Values estimated by a neural network for materials that may not exist.

Within ML-HSE06 hybrid DFT, orthorhombic Ge₂Gd₃O₈ [#64] is found to have a predicted electronic band gap of 1.56 eV.

Within ML-HSE06 hybrid DFT, monoclinic Ga₂Se₅ [#9] is found to have a predicted electronic band gap of 2.06 eV.

Within ML-HSE06 hybrid DFT, monoclinic La₂₈AsP₃Se₂₀ [#12] is found to have a predicted electronic band gap of 0.00 eV.

tetragonal Li₈InMg₄₈Sc₇O₆₄ [#139] was studied in ML-HSE06 hybrid DFT, where its predicted electronic band gap equals 5.98 eV.